Surrogate-model predictions

surrogate HSE06 predicts that the Ba_Hf-O_i associate in baddeleyite-type hafnium(IV) oxide has a pairing energy (positive = bound) for Ba_Hf (q = 0) + O_i (q = +1) -> (Ba_Hf-O_i) (q = +1) of 1.53 eV. ML-HSE06 gives Ti on Si's site next to interstitial Fe in 4H-SiC (P63mc) a pairing energy (positive = bound) for Ti_Si (q = 0) + Fe_i (q = +1) -> (Ti_Si-Fe_i) (q = +1) of 0.53 eV. ML-estimated HSE06 predicts that the Cl_O-V_Ti associate in anatase (titanium(IV) oxide) has a pairing energy (positive = bound) for Cl_O (q = +1) + V_Ti (q = 0) -> (Cl_O-V_Ti) (q = +1) of 1.69 eV. surrogate HSE06 gives the Cl_O-Fe_Zr associate in monoclinic zirconium(IV) oxide (P21/c) a pairing energy (positive = bound) for Cl_O (q = +2) + Fe_Zr (q = +1) -> (Cl_O-Fe_Zr) (q = +3) of 0.64 eV. estimated HSE06 gives the La_Ga-Be_i associate in wurtzite gallium mononitride (P63mc) a pairing energy (positive = bound) for neutral pair from neutral constituents of 0.44 eV. ML-HSE06 gives the Ga_Si-Se_Si associate in c-elemental silicon a pairing energy (positive = bound) for neutral pair from neutral constituents of 1.89 eV. ML-predicted HSE06 gives the Be_Ga-Sc_Ga associate in ZB gallium monoarsenide a pairing energy (positive = bound) for neutral pair from neutral constituents of 0.03 eV. ML-predicted HSE06 gives the Cl_P-Mg_In associate in ZB indium monophosphide a pairing energy (positive = bound) for neutral pair from neutral constituents of 1.97 eV. ML-predicted HSE06 gives the In_Al-Sn_Al associate in wurtzite aluminium nitride (P63mc) a pairing energy (positive = bound) for In_Al (q = 0) + Sn_Al (q = -1) -> (In_Al-Sn_Al) (q = -1) of 0.12 eV. ML-estimated HSE06 predicts that the Al_Ga-F_i associate in beta-gallium sesquioxide has a pairing energy (positive = bound) for Al_Ga (q = 0) + F_i (q = -1) -> (Al_Ga-F_i) (q = -1) of 0.14 eV. ML-HSE06 gives the V_Mo-Na_i associate in 2H-moly disulfide a pairing energy (positive = bound) for neutral pair from neutral constituents of 2.04 eV. estimated HSE06 gives C on N's site next to Fe on Si's site in beta-Si3N4 (P63/m) a pairing energy (positive = bound) for C_N (q = 0) + Fe_Si (q = -1) -> (C_N-Fe_Si) (q = -1) of 0.54 eV.